Estimated by a model fitted to DFT

When Pbcn W2C(101) on Pmn21 WTe2(001) is calculated with estimated r2SCAN+rVV10, the work of separation is 1.7 J/m². When Au(001) on top of LaGaO3(100) is calculated with estimated r2SCAN+rVV10 (remark: this method failed a lab check: a work of adhesion's change between two substrates), the work of separation is 1 J/m². When Fd-3m C(100) covered by I4/mcm Fe2B(101) is calculated with estimated r2SCAN+rVV10 (remark: this method failed a lab check: work of separation), the work of separation is 4.4 J/m². When Fm-3m NbC(100) covered by Fm-3m TiN(100) is calculated with estimated r2SCAN+rVV10, the work of separation is 1.3 J/m².